# Estimates from a network trained on simulations for materials that may not exist

Within ML-HSE06, a (11$\bar{2}$)-oriented surface of Fe$_2$S$_2$(S$_2$) (C2/m) (from the bulk band edges) is found to have an ionization potential of 6.1 eV.
Within ML-r2SCAN, MgIrCuZn (F$\bar{4}$3m) is found to have a shear modulus G of 43 GPa.
Within ML-r2SCAN, ZnCoSi$_2$N$_4$ (I$\bar{4}$) is found to have a shear modulus G of 118 GPa.
Within ML-HSE06, Cr at the Zn position (Cr$_\text{Zn}$) in BeZnGe$_2$As$_4$ (I$\bar{4}$) (remark: further charges may be stable) is found to have a (0/-) charge transition level above the VBM of 0.9 eV.
LaIr2 on CdTe(110) was studied in ML-r2SCAN with HSE06 band edges (remark: this method failed a lab check), where its n-type Schottky barrier height equals -0.1 eV.
Within ML-r2SCAN with HSE06's shift, a-SiO$_2$-La$_2$O$_3$-Nb$_2$O$_5$ (molar ratio 73.4:17.7:8.9) (remark: a learned potential made the glass; this method failed a lab check) is found to have a predicted band gap energy by the Tauc method of 4.9 eV.
A neutral Be vacancy (V$_\text{Be}$) in MnBe$_3$Fe$_4$B$_4$ (Pmna) (Be-rich) was studied in ML-r2SCAN, where its defect formation energy equals 1.2 eV.
The dilute limit of Al doping in nickel was studied in ML-r2SCAN, where its solution enthalpy referenced to the pure solute element equals -1.5 eV.